Provenance: each value below was estimated by a machine-learned model emulating the named method, and none was calculated or measured. Some random noise has been added.

Within ML-r2SCAN+rVV10, the relaxed film-substrate work of separation for an overlayer of W (110) on FeSi-type RhSi (001) with titanium at a coverage of 1/4 ML at the buried interface (remark: this method has passed no lab check, and failed one on pairs that react) comes to 4.05 J m-2.
Here the relaxed film-substrate work of separation for a film of Cr (110) on rock salt-type KCl (110) with oxygen impurities at 1.3e15 cm⁻² at the interface (remark: this method failed a lab check: a work of adhesion's change between two substrates) is given by ML-r2SCAN+rVV10 as 0.7 J m-2.
Our ML-r2SCAN+rVV10 estimate of the interfacial work of separation for a layer of Cd (0001) on a substrate of Al-ended 211 MAX-type Ti₂AlN (0001) with carbon impurities at 1.1e15 cm⁻² sandwiched between them (remark: this method has passed no lab check, and failed one on pairs that react) is about 0.8 J m-2.
The table lists the ML-r²SCAN work of separation (relaxed, with the impurity staying on whichever surface gives the lower energy) for an interface holding oxygen at 0.88 monolayer coverage between Ir (111) and Fe2P-type Pd₂Si (0001) (remark: not checked against measurements) as 1.6 J m-2.
Entry for the Os (0001)-on-β-YF3-type YF₃ (001) interface carrying 0.14 ML of fluorine (remark: this method failed a lab check: a work of adhesion's change between two substrates): ML-r2SCAN+rVV10 relaxed work of separation (impurity left on the energetically preferred surface) = 1.1 J m-2.
Within ML-r²SCAN, the relaxed adhesion energy (work per area to split the interface, minimized over which surface keeps the impurity) for the interface between In (101) and ZrO₂ (001) (tetragonal zirconia type) containing 3/4 ML of chlorine (remark: not checked against measurements) comes to 0.59 J m-2.
The ML-r2SCAN+rVV10 value of the relaxed separation work for a film of Sn (100) on Ta-ended aluminium diboride-type TaB₂ (0001) with nitrogen at an areal density of 8.1 nm^-2 at the interface (remark: this method has passed no lab check, and failed one on pairs that react) is 1.2 J m-2.
Based on ML-r2SCAN+rVV10, the relaxed separation energy per unit area for the interface between Sb (0001) and ζ-Fe2N-type W₂C (111) containing hydrogen at a dose of 1.2e15 cm^-2 (remark: this method has passed no lab check, and failed one on pairs that react) is estimated at 0.4 J m-2.
If ML-r2SCAN+rVV10 is used for Cr (110) deposited over fluorine at an areal density of 8.6 nm^-2 on orthorhombic perovskite-type NaTaO₃ (001) (remark: this method failed a lab check: a work of adhesion's change between two substrates), the resulting relaxed separation work is 1.18 J m-2.
What does ML-r2SCAN+rVV10 give for the relaxed work of separation (cost per unit area of detaching the film, with the impurity on the more favourable face) of a film of RuAl (110) on rhombohedral perovskite-type LaAlO₃ (101̄4) with 0.17 ML of hydrogen at the interface (remark: this method failed a lab check: a work of adhesion's change between two substrates)? about 1.6 J m-2.
The relaxed work of separation (cost per unit area of detaching the film, with the impurity on the more favourable face) that ML-r²SCAN assigns to Zr-ended aluminium diboride-type ZrB₂ (0001) covered first with boron at a dose of 4.8e14 cm^-2 and then with Sr (001) (remark: not checked against measurements) is 2.2 J m-2.
